Within an ML model of the study of a defect (r²SCAN+rVV10, against HSE06's band edges), H in an interstitial position (H$_\text{i}$) in Bi$_{4}$As$_{2}$Se$_{3}$ [#164] (remark: further charges may be stable) is found to have a defect's formation energy in mid-gap, under the growth that favours it of 0.91 eV.
Within ML-r²SCAN+rVV10 with HSE06 band edges, a Cl-on-N antisite defect (ClN) in HfNCl (hafnium chloronitride) [#129] (Δμ at the growth limit of lowest defect ΔH$_{f}$) (remark: further charges may be stable) is found to have a formation energy with Fermi level in mid gap of 1.95 eV.